Estimates, from a fitted model

ML-estimated low-frequency dielectric constant:
Ca₀.₇₃Ba₀.₂₇MnO₃, 36.7
Co2BP3O12, 6.4
Ba₂DyNbCe₀.₀₁₄₄Pr₀.₀₀₃₆O₆.₀₄, 41.0
V₀.₉₈Mg₀.₀₂O₂, 29.1
RbNb2GaO7 (Pmc21), 31.5
Ca₀.₉₄Sr₀.₀₆Cu₃Ge₄O₁₂, 21.0
AgBr₀.₄I₀.₆, 8.1
Sr₃Fe₂Ta₄O₁₅, 28.8